Machine-learning estimates for known or invented materials (not simulated directly).

## Cu3Ga3Te4Se2 in C2, selenium vacancy
ML-DD-RSH-CAM results
remark: further charges may be stable
ε(-/0) − Ev: 1.06 eV

## yttrium palladium antimonide YPdSb in F-43m, tin on the antimony site
ML-r2SCAN with HSE06 band edges results
remark: further charges may be stable
ε(-/0) − Ev: 0.02 eV

## ordered CuGa0.5Al0.5Te2 in I-4, bromine on the tellurium site
ML-DD-RSH-CAM results
remark: further charges may be stable
ε(-/0) − Ev: 1.40 eV

## CaZnSi2O6 in C2/c, nitrogen on the oxygen site
ML-HSE06 results
remark: further charges may be stable
ε(-/0) − Ev: 1.84 eV

## AgAl3Sb2Se2 in P-4m2, Se on Al's site
ML-r2SCAN with HSE06 band edges results
remark: further charges may be stable
ε(-/0) − Ev: 0.75 eV

## magnesium orthostannate in C2/m, indium on the tin site
ML-HSE06 results
remark: further charges may be stable
ε(-/0) − Ev: 1.07 eV

## Ga4SnO8 in C2/m, Al on Sn's site
ML-HSE06 results
remark: further charges may be stable
ε(-/0) − Ev: 1.11 eV

## Zr4O5N2 in I4cm, antisite nitrogen on the zirconium sublattice
ML-HSE06 results
remark: further charges may be stable
ε(-/0) − Ev: 1.74 eV

## BaMg2CdS4 in P3121, Mg on Cd's site
ML-r2SCAN with HSE06 band edges results
remark: further charges may be stable
ε(-/0) − Ev: 3.65 eV

## Ge in P63/mmc, Ga on Ge's site
ML-DD-RSH-CAM results
remark: further charges may be stable
ε(-/0) − Ev: 0.01 eV

## LaBiCu2O2Se2 in P4mm, Mg on La's site
ML-r2SCAN with HSE06 band edges results
remark: further charges may be stable
ε(-/0) − Ev: 0.02 eV

## BaMg2Bi2 intermetallic in P-3m1, carbon on the bismuth site
ML-r2SCAN+rVV10 with HSE06 band edges results
remark: further charges may be stable
ε(-/0) − Ev: 0.07 eV